# Values estimated by a neural network

[ML-DFT (r2SCAN)] Sr₅Sb₄P₆Rh₂₅ (R3m), Rh–P antisite pair, charge: 0: E_f (close antisite pair) = 2.12 eV
[ML-PBEsol + SOC] NbPo₃ (Cmcm): electrical resistivity at 300 K = 76 μΩ·cm
[ML-hybrid DFT (HSE06)] SnGaAl₂Y₆S₁₅ (P1̄): ion-clamped dielectric constant = 6.12
[ML-DFT (r2SCAN)] AlPdTb (Pnma): electrical resistivity at 300 K = 37.9 μΩ·cm
[ML-HSE06 + SOC] Al0.9375Ga0.0625P0.75Sb0.25/Si0.0625Ge0.90625Sn0.03125 on Si(001) (remark: this method failed a lab check): barrier height for holes going from the first layer to the second layer = -0.97 eV
[ML-r2SCAN+rVV10] Bi₂Cd₂Sn₃Sb₂ (001) (C2/m): surface energy per unit area = 0.44 J m-2
[ML-r2SCAN+rVV10 with HSE06 band edges] interface between Cu₃Au(111) and YF₃(001) (β-YF3 type): ΦBn = 4.62 eV
[ML-r2SCAN+rVV10] rhombohedral RbLuSe₂(101̄1)/cubic Mg₂Sn(111) (remark: this method failed a lab check): interfacial work of separation = 0.48 J m-2
[an ML model of a dielectric-dependent hybrid + SOC] NaTa0.25Sb0.75O3/CaGeO3 on SrTiO3(001) (remark: this method failed a lab check): barrier height for electrons going from the first layer to the second layer = -0.01 eV
[ML-r2SCAN+rVV10] melt-quenched amorphous (PbO)₀.₆₉₃(P₂O₅)₀.₃₀₇ (remark: a learned potential made the glass): ρ = 6.10 g cm⁻³
[ML-r2SCAN+rVV10 with HSE06 band edges] film of cubic NaBr(100) on tetragonal AlInAs₂(100) [zincblende (110)]: barrier height for holes going from the film to the substrate = -2.82 eV
[ML-r2SCAN with HSE06 band edges] Ag₃RbS₂ (C2/m), Sr on the Rb site (remark: further charges may be stable): charge-state transition level (+1/0) referenced to the VBM = 1.10 eV
[ML-DFT (r2SCAN)] Al4Zr3O12 (P4/nbm), (221) surface: VBM depth below vacuum = 6.95 eV
[ML-r2SCAN+rVV10 with HSE06 band edges] cubic Ir(111)/trigonal Ge₂Sb₂Te₅(0001) (remark: this method failed a lab check): ΦBn = 0.09 eV
[ML-DFT (r2SCAN)] ZnCu₆Mg₆ (P6/mmm): estimated bandgap = 0.00 eV
[ML-r2SCAN+rVV10 with HSE06 band edges] film of orthorhombic LiC(011) on monoclinic SrGa₄O₇(100): barrier height for holes going from the film to the substrate = 0.05 eV
[ML-HSE06 on a learned potential's paths] cubic rubidium calcium trifluoride, interstitial F diffusion, ion charge: -1, path: the easiest: activation barrier for hopping = 0.22 eV
[ML-DFT (r2SCAN)] Ir₂TiScLa (I4̄m2): plasma frequency = 3.09 eV
[ML-DFT (r2SCAN)] Sn₄Cs₈At₃I₂₁ (Pca2₁): effective mass of electrons = 0.50 m₀
[an ML model of the study of a defect (r2SCAN+rVV10, against HSE06's band edges)] AlSiTe (R3̄m), Mg interstitial defect (remark: further charges may be stable): E_form (mid-gap Fermi level, growth conditions favoring the defect) = 2.12 eV
[ML-r2SCAN+rVV10] amorphous Si42Ca36Al22 oxynitride with 15% N (remark: a learned potential made the glass): energy of formation from the elements = -2.91 eV atom⁻¹
[ML-DFT (r2SCAN)] AlLi₃O₃ (C222₁): enthalpy of formation = -2.51 eV atom⁻¹
[ML-r2SCAN+rVV10 with HSE06 band edges] hexagonal Pt₂B(0001)/cubic MgAl₂O₄(110) (remark: this method failed a lab check): ΦBn = 3.80 eV
[ML-r2SCAN+rVV10] melt-quenched amorphous Si₀.₈₈Mg₀.₁₂O₀.₇₃₄N₀.₇₆₄ (remark: a learned potential made the glass): energy of formation from the elements = -1.91 eV atom⁻¹
[ML-r2SCAN with HSE06's shift] melt-quenched amorphous (Bi₂O₃)₀.₅₃₂(La₂O₃)₀.₃₀₃(ZrO₂)₀.₁₆₅ (remark: a learned potential made the glass; this method failed a lab check): estimated Tauc gap = 3.24 eV
[ML-r2SCAN+rVV10 with HSE06 band edges] α-In₂Se₃ monolayer (octahedral In down) contacted by Zr(0001) (remark: this method failed a lab check): ΦBn = 0.40 eV
[ML-r2SCAN+rVV10] stack of two Zr₂PTe₂ monolayers (remark: this method failed a lab check): work of adhesion = 0.361 J m-2
[ML-r2SCAN+U] Cu₃InV₄O₁₄ (R3): enthalpy of formation = -1.85 eV atom⁻¹
[ML-hybrid DFT (HSE06)] CaTe₃ (110) (P4̄2₁m), from the bulk band edges: VBM depth below vacuum = 4.65 eV
[ML-r2SCAN+rVV10] amorphous Te42In31Mg27 oxide (remark: a learned potential made the glass): modulus of elasticity = 71 GPa
[ML-r2SCAN+U and HSE06] MoCoF₆ (R3̄): total (electronic + ionic) dielectric constant = 5.66
[ML-DFT (r2SCAN)] Mn₄Si₇ (P4̄c2): hole effective mass mh* = 2.53 m₀